Estimates for ideal, clean interfaces

Calculations on an YRh2(111)/MgB2(10-10) junction with ML-r2SCAN+rVV10 yield a W_sep of 3.7 J/m².
Calculations on Fm-3m Co(110) on Pnma SrY2O4(100) with ML-r2SCAN+rVV10 (remark: this method failed a lab check: work of separation) yield a W_sep of 1.09 J/m².
With ML-r2SCAN+rVV10, we obtain for a Hf(0001) coating on BiOCl(001) (remark: this method failed a lab check: a work of adhesion's change between two substrates) a W_sep of 1.76 J/m².
With ML-r2SCAN+rVV10, we obtain for a TiH2(112)/PdCu3(110) junction a W_sep of 2.68 J/m².
Calculations on a Ge(100)/PaOBr3(10-1) junction with ML-r2SCAN+rVV10 yield a W_sep of 0.29 J/m².
Calculations on a V(110) coating on Al-terminated Ta2AlC(0001) with ML-r2SCAN+rVV10 (remark: this method has passed no lab check, and failed one on pairs that react) yield a W_sep of 4.03 J/m².
With ML-r2SCAN+rVV10, we obtain for a Ru(0001)/V5Si3(110) junction a W_sep of 5.69 J/m².
Calculations on a ZrB2(0001)/Al(100) junction with ML-r2SCAN+rVV10 yield a W_sep of 3.93 J/m².